README: all listed values are machine-learned estimates of what the stated method would give and should not be cited as calculations or measurements. Some random noise has been added.

For an interstitial Al atom at the interface of ScNi<sub>5</sub> on SiGe(110) (remark: an idealized interface), the segregation energy (final minus initial energy as the dopant leaves the semiconductor interior for the best interface site) expected from estimated r²SCAN is -2.80 eV.
For a nickel-on-zinc substitution next to interstitial oxygen in zinc-blende ZnS (F-43m), the estimated HSE06 association energy (positive means attraction) for neutral pair from neutral constituents is 2.6 eV.
According to estimated r²SCAN, the segregation energy (energy change on moving the dopant from inside the semiconductor to its most stable interface site) for the YGa<sub>2</sub>/SiGe(001) heterointerface hosting one Mg atom in place of a host Si atom (remark: an idealized interface) equals about -1.70 eV.
Estimated r²SCAN | tetragonal zirconia-type HfO<sub>2</sub>(001) covered first with C at an areal density of 11.0 nm^-2 and then with Rh(001) (remark: not checked against measurements) | work of separation | 0.45 J m-2
The binding energy of the added interstitial obtained with estimated HSE06 for the defect in diamond cubic Si (Fd-3m, no. 227) made by adding the Ag_i defect to the TeV complex (remark: all defects neutral) is about 4.3 eV.
We consider TiN(001)/YF<sub>3</sub>(010) with 13.6 atoms/nm² of H between film and substrate (remark: this method failed a lab check: a work of adhesion's change between two substrates), for which the estimated r2SCAN+rVV10 relaxed work of separation (cost per unit area of detaching the film, with the impurity on the more favourable face) is 0.4 J m-2.
For the pair binding energy (neutral defects, > 0 is attractive) of the (Bi_As + N_i) complex in GaAs (gallium arsenide), estimated HSE06 yields 0.1 eV.
Next is interstitial Cu attached to a single Se4V defect in diamond-cubic Ge (Fd-3m), where estimated HSE06 puts the sequential binding energy (energy with which the preformed neutral cluster holds one further neutral interstitial) at 1.43 eV.
The estimated r²SCAN segregation energy (energy change on moving the dopant from inside the semiconductor to its most stable interface site) for Be occupying one Ge site at the Ge(110) face beneath a layer of EuSi<sub>2</sub> (remark: an idealized interface) is about -0.7 eV.
In estimated HSE06, the binding energy (isolated defects minus complex) for neutral defects associated with the (F_O–F_i) defect complex in zircon-type ZrSiO4 is about 4.8 eV.
